| compound | symmetry | method | remark | result |
|---|---|---|---|---|
| β-Ga₂O₃(100)/Ni₃Sb interface | - | ML-r2SCAN with HSE06 band edges | this method failed a lab check | electron barrier height 0.5 eV |
| BiF₈Hg₃Mg | P1̄, No. 2 | ML-hybrid DFT (HSE06) | - | predicted electronic band gap 2.4 eV |
| W4GaCr5 | P4/mmm | ML-DFT (r2SCAN) | - | plasma energy 3.3 eV |
| Au₁₂Ge₃Ir₃P₃₀Ru₂ | Cmmm, No. 65 | ML-DFT (r2SCAN) | - | bulk modulus B_0 127 GPa |